crystal  space group  system  method  result
Br1 Mn1 O2 Sr2  R-3m  300 K  ML-DFT (r2SCAN)  four-phonon scattering as a percentage of all scattering of heat-carrying phonons 11.8
Ni2Si(101) (Pnma) deposited on Mg(0001) (P63/mmc)  -  -  ML-r²SCAN+rVV10  contact potential 1.12 eV
C22 Nb5 Sc12 V9  R-3m  -  ML-DFT (r2SCAN)  imaginary part of the dielectric constant due to interband transitions at 1.25 eV 23.7
Ge1 Se3 Zn2  Cc  -  ML-r²SCAN+rVV10 and r²SCAN  maximum thickness-shear electromechanical coupling coefficient k² 0.3 %
Cu3MoO4  P21  -  ML-DFT (r2SCAN)  second-order elastic constant C12 71 GPa
YAg3S3  R-3  -  ML-hybrid DFT (HSE06)  density 5.59 g/cc
Sc2Co9Sn  P4/mmm  -  ML-DFT (r2SCAN)  reflectance trough wavelength 463 nm
YS3  P-421m  -  ML-r²SCAN+rVV10 and r²SCAN  sum of infrared (IR) band intensities 944 km/mol